# Output of a DFT surrogate for known or invented materials (not calculations)

Compound, Symmetry, Case, Functional, Remark, Result
orthorhombic RhIrLa, Imma, -, ML-DFT (r2SCAN), -, Pugh's ratio B/G 2.9
tetragonal ScCoAg2S4, I-4, osmium incorporated on the scandium sublattice (OsSc), ML-hybrid DFT (HSE06), further charges may be stable, charge-state transition level (0/-) under the CBM 0.3 eV
orthorhombic Rh3Ru3Ga2Zn, Pmm2, -, ML-DFT (r2SCAN), -, volume 14 Å³ per atom
orthorhombic ordered Cs2Cd0.5Hg1.5Te3, Pmn2_1, -, ML-r²SCAN+rVV10, -, constant-volume specific heat capacity at 298 K 0.17 J/g·K
o-Ni4B3, -, -, ML-DFT (r2SCAN), -, elastic tensor component C44 125 GPa
trigonal CrLiRb2I6, P-3m1, -, ML-r²SCAN+U+rVV10, -, hole effective mass along [001] 1.8 m₀
alpha-UNa2O4, -, -, ML-DFT (r2SCAN), -, K 56 GPa
SrMnCr2O8, P-3m1, -, ML-r²SCAN+U, -, d(log moment)/d(log volume) 0.0
tetragonal GaFe3Mn8K4O16, P-4m2, -, ML-r²SCAN+U, -, largest site-resolved magnetic moment 4 Bohr magnetons
monoclinic Rb2SiO3, P2_1/c, -, ML-r²SCAN+rVV10, -, E_coh per atom 5.0 eV atom⁻¹
BaCa2YAu, P4/mmm, -, ML-DFT (r2SCAN), -, localised surface plasmon Q factor (−ε1/ε2) for 633 nm light 0.5
orthorhombic Ti3S4Al, Pmma, -, ML-DFT (r2SCAN), -, volume-normalised absorption cross-section of a small spherical particle in water over 700–1350 nm 7.4 μm²/μm³
trigonal HgCa2Fr3F9, P-3m1, -, ML-DFT (r2SCAN), -, volume 19 Å³ per atom
cubic WLaBO6, F-43m, -, ML-DFT (r2SCAN), -, elastic tensor component C13 98 GPa
rhombohedral Zn2NiPdSc4, R-3m, -, ML-DFT (r2SCAN), -, minimum unscreened plasma energy over polarizations 4.6 eV
tetragonal Bi2Ba2CsO7, I4mm, -, ML-DFT (r2SCAN), -, volume 18 Å³ per atom
monoclinic RuIrZnMgO6, Cm, -, ML-DFT (r2SCAN), -, cohesive energy per atom with spin-orbit coupling (SOC) 4.8 eV atom⁻¹
monoclinic Pt3K2O8, C2/m, -, ML-DFT (r2SCAN), -, volume 15 Å³ per atom
Na2SrOsO6, Pnma, -, ML-DFT (r2SCAN), -, cohesive energy per atom with spin-orbit coupling (SOC) 4.6 eV atom⁻¹
Ba2Zn3Al5, P-4m2, -, ML-DFT (r2SCAN), -, visible light transmittance of a 10 nm film 20 %
orthorhombic PtRhGe2, Pmc2_1, -, ML-DFT (r2SCAN), -, hyperbolic bandwidth 0.03 eV
orthorhombic HgCsS2, Pmc2_1, "selenium incorporated on the sulfur sublattice (SeS), Δμ at the growth limit of lowest defect ΔHf", ML-r²SCAN+rVV10 with HSE06 band edges, further charges may be stable, defect formation energy at the valence band maximum (q = 0) 0.2 eV
triclinic AlScFe2O, P1, -, ML-DFT (r2SCAN), -, elastic tensor component C66 72 GPa
triclinic Co3Fe4MnAs4O20, P1, (110) surface, ML-r²SCAN+U, -, predicted energy gap at the surface 1.2 eV
triclinic C6H4F8N2P4, P-1, -, ML-r²SCAN+rVV10, -, E_coh per atom 4.8 eV atom⁻¹
Al3Sc(111) coating on CaTiO3(001), -, -, ML-r²SCAN+rVV10, this method failed a lab check, "min(W_sep, 2γ_metal) 1.4 J/m^2"
rhombohedral Al2Cu3Se6, R-3m, -, ML-r²SCAN+rVV10, -, vibrational free energy F_vib at T = 100 K 26 meV per atom
Hf2TiNi4N4, Pm, -, ML-DFT (r2SCAN), -, TD 507 K
tetragonal Rh2RuYB, P4/mmm, -, ML-DFT (r2SCAN), -, ρ0λ along the best axis 11 ×10⁻¹⁶ Ω m²
orthorhombic Ir2La2O, Immm, -, ML-DFT (r2SCAN), -, elastic anisotropy index Aᵁ 1.6
orthorhombic Cu9Sr3Si2, Immm, -, ML-DFT (r2SCAN), -, cohesive energy per atom with spin-orbit coupling (SOC) 3.6 eV atom⁻¹
trigonal SiC, P3m1, aluminum incorporated on the silicon sublattice (AlSi), ML-hybrid DFT (HSE06), further charges may be stable, charge-state transition level (0/-) under the CBM 2.5 eV